C on P's site in BaSi7P10 (space group P1) was studied in ML-HSE06 (remark: further charges may be stable), where its transition level above valence band (0/-1) equals 0.20 eV.

Within ML-HSE06, N on the S site in SiS₂ (space group P2₁/c, monoclinic) (remark: further charges may be stable) is found to have a transition level above valence band (0/-1) of 1.23 eV.

Y on the In site in CaIn₂S₄ (space group Cccm, orthorhombic) was studied in ML-HSE06 (remark: further charges may be stable), where its transition level above valence band (0/-1) equals 3.14 eV.

Within ML-HSE06, a N-site vacancy in MgGeN₂ (space group I-42d, tetragonal) (remark: further charges may be stable) is found to have a transition level above valence band (0/-1) of 3.27 eV.

Within ML-r2SCAN with HSE06 band edges, Ag on Zr's site in ZrOS (space group P213) (remark: further charges may be stable) is found to have a transition level above valence band (0/-1) of 0.84 eV.

Ni on the vanadium site in Ag₂VO₂(AsO₄) (space group P-1, triclinic) was studied in ML-r2SCAN with HSE06 band edges (remark: further charges may be stable), where its transition level above valence band (0/-1) equals 1.31 eV.

A H interstitial in PbSiO₃ (space group I4/m, tetragonal) was studied in ML-HSE06 (remark: further charges may be stable), where its transition level above valence band (0/-1) equals 3.39 eV.

A P-on-Ga antisite defect in ordered Ga₀.₂₅In₀.₇₅P (space group P-43m, cubic) was studied in ML-DD-RSH-CAM (remark: further charges may be stable), where its transition level above valence band (0/-1) equals 1.75 eV.

In on S's site in CuMg2GaS4 (space group I-42m) was studied in ML-DD-RSH-CAM (remark: further charges may be stable), where its transition level above valence band (0/-1) equals 3.30 eV.

Al on the Ge site in Ag₂CdGeTe₃Se (space group Cm, monoclinic) was studied in ML-r2SCAN+rVV10 with HSE06 band edges (remark: further charges may be stable), where its transition level above valence band (0/-1) equals 0.03 eV.

Within ML-r2SCAN with HSE06 band edges, B on the C site in Be₄ReSiC₄ (space group P6₃mc, hexagonal) (remark: further charges may be stable) is found to have a transition level above valence band (0/-1) of 0.11 eV.

N vacancy in C18H6F6N2O4 (space group P21/c) was studied in ML-HSE06 (remark: further charges may be stable), where its transition level above valence band (0/-1) equals 2.67 eV.